crystal & theory & Schottky barrier to the conduction band [eV] \\
\hline
Rh(001) deposited on InTaO4(010) (wolframite structure) & ML-r2SCAN+rVV10 with HSE06 band edges & 2.00 \\
Ti(0001) on NaTaO3(001) (orthorhombic perovskite structure) & ML-r2SCAN+rVV10 with HSE06 band edges & 0.01 \\